{"formula": "Ti₀.₆₃Y₀.₃₇O₁.₀₄N₀.₅₁ glass", "xc": "ML-r²SCAN with HSE06's shift", "remark": "a learned potential made the glass; this method failed a lab check", "estimated optical band gap (Tauc) [eV]": 3.3}
{"formula": "iron (110)/zinc fluoride (100)", "xc": "ML-r²SCAN+rVV10 with HSE06 band edges", "Schottky barrier Φ_n [eV]": 1.8}